Machine-learning estimates, not calculations

## m-HfO2, Ta–Cr defect pair (Ta_Hf–Cr_i)
estimated HSE06 hybrid DFT results
remark: shallow levels aren't counted
(+2/+1) double donor level above the valence band: 3.39 eV